Output of a DFT surrogate for possibly hypothetical materials (not calculations)

According to ML-r2SCAN, LaPd9Cu3 (C2/m) has an energy of formation of -0.31 eV/atom.
According to ML-PBEsol, ZnGa3Be3 (R3) has an energy of formation of 0.13 eV/atom.
At the ML-r2SCAN level, Hf3Zn2Al4 (C2/m) shows an energy of formation of -0.44 eV/atom.
According to ML-r2SCAN+rVV10, FeAtCl (C2/m) has an energy of formation of -0.63 eV/atom.
According to ML-r2SCAN+rVV10, LiYHg2Cd4Te8 (P-3m1) has an energy of formation of -0.64 eV/atom.
At the ML-r2SCAN level, Ag3InZrO5 (P2/c) shows an energy of formation of -1.62 eV/atom.
According to ML-r2SCAN, Cr2CoRh (Pmmm) has an energy of formation of 0.04 eV/atom.
At the ML-r2SCAN level, In2MoO3 (P2_1/c) shows an energy of formation of -1.53 eV/atom.